Surrogate-model predictions

[ML-predicted HSE06 hybrid DFT] wurtzite GaN, Cu(Ga)–v(Ga) complex: binding energy (positive if they attract) (Cu_Ga(-1) + v_Ga(-1) → Cu_Ga–v_Ga(-2)) = 0.32 eV
[surrogate HSE06 hybrid DFT] θ-Al2O3, Ca(Al)–K(i) complex: binding energy (positive if they attract) (Fermi level at the valence band's top) = 0.06 eV
[ML-estimated HSE06 hybrid DFT] w-AlN, As(Al)–H(i) complex: binding energy (positive if they attract) (As_Al(0) + H_i(+1) → As_Al–H_i(+1)) = 2.03 eV
[ML-estimated HSE06 hybrid DFT] β-SiC, Ca(Si)–Ge(Si) complex: binding energy (positive if they attract) (Ca_Si(-1) + Ge_Si(0) → Ca_Si–Ge_Si(-1)) = -0.03 eV
[ML-estimated HSE06 hybrid DFT] HfSiO4 in I41/amd, Ga on O's site next to interstitial K: binding energy (positive if they attract) (Ga_O(+3) + K_i(+1) → Ga_O–K_i(+4)) = -0.52 eV
[ML-predicted HSE06 hybrid DFT] HfZrO4 in No. 7, As(Hf)–W(Hf) complex, chemically ordered alloy: binding energy (positive if they attract) (between neutral defects) = 0.78 eV
[ML-estimated HSE06 hybrid DFT] HfO2 in Pca21, N on O's site next to interstitial Fe: binding energy (positive if they attract) (N_O(-1) + Fe_i(-2) → N_O–Fe_i(-3)) = 0.01 eV
[estimated HSE06 hybrid DFT] diamond cubic Si in No. 227, Fe(i)–Fe(i) complex: binding energy (positive if they attract) (Fermi level at mid-gap) = 0.18 eV
[ML-estimated HSE06 hybrid DFT] cubic diamond (C), Sn(C)–Y(C) complex: binding energy (positive if they attract) (Fermi level at mid-gap) = 2.4 eV
[estimated HSE06 hybrid DFT] zinc-blende SiGe, Al(Ge)–P(Ge) complex, chemically ordered alloy: binding energy (positive if they attract) (between neutral defects) = 1.46 eV
[surrogate HSE06 hybrid DFT] monoclinic ZrO2 in P21/c, Mo on Zr's site next to Si on Zr's site: binding energy (positive if they attract) (Mo_Zr(-1) + Si_Zr(-1) → Mo_Zr–Si_Zr(-2)) = 0.01 eV
[ML-predicted HSE06 hybrid DFT] bixbyite In2O3 in No. 206, Cd(In)–Ti(In) complex: binding energy (positive if they attract) (Fermi level at mid-gap) = 0.55 eV
[estimated HSE06 hybrid DFT] zinc-blende GaAs in F-43m, In on Ga's site next to interstitial Be: binding energy (positive if they attract) (In_Ga(0) + Be_i(0) → In_Ga–Be_i(0)) = 0.1 eV
[ML-HSE06 hybrid DFT] rhombohedral perovskite LaAlO3, Al(i)–Ni(i) complex: binding energy (positive if they attract) (Al_i(+1) + Ni_i(0) + 2 e⁻ → Al_i–Ni_i(-1)) = 0.86 eV
[ML-HSE06 hybrid DFT] monoclinic Ga2O3, F(O)–Ta(Ga) complex: binding energy (positive if they attract) (between neutral defects) = 0.01 eV
[estimated HSE06 hybrid DFT] rutile TiO2, C(O)–v(Ti) complex: binding energy (positive if they attract) (C_O(+6) + v_Ti(-4) → C_O–v_Ti(+2)) = 3.34 eV